1. CrSi3As2 (P1, no. 1): ML-DFT-r2SCAN highest figure of merit for piezoelectric energy harvesting 0.50 GPa
2. AuSc2La (P4/mmm, no. 123): ML-DFT-r2SCAN percentage of solar radiation absorbed by an opaque slab 37.5 %
3. Y4Rh3Au (P4/mmm): ML-DFT-r2SCAN real part of the dielectric constant at a wavelength of 633 nm -4.6
4. BaMg4Mn8 (I4/mmm): ML-DFT-r2SCAN lightness in the CIE L*a*b* color space 78.7
5. Pd2Sn21Ti6K4 (P3m1, no. 156): ML-DFT-r2SCAN ε_2 at 1 eV excluding the intraband (Drude) term 32.4
6. AsSnO2 (I41/a, no. 88): ML-r²SCAN shifted to the HSE06 gap ideal PCE at 0.5 μm absorber thickness (direct transitions only) 13.5 %
7. AgCu2PS4(010)/MgI2(0001) interface: ML-r²SCAN+rVV10 interface dipole 0.12 eV
8. Al3Fe2RhY3 (Ama2, no. 40): ML-DFT-r2SCAN ε_2 at 0.75 eV excluding the intraband (Drude) term 46.8
9. ZnIrGd (Pnma, no. 62): ML-r²SCAN+rVV10 largest atomic magnetic moment 7.2 Bohr magnetons
10. Ca2RhBiO6 (P21/c): ML-DFT-HSE06 predicted E_g^dir (with SOC) 1.40 eV
11. Ga3LaZnO7 (P21, no. 4): ML-DFT-HSE06 n 1.85
12. Er3AgAs2Se2 (P-4m2, no. 115): ML-DFT-r2SCAN phonon contribution to the static permittivity 10.8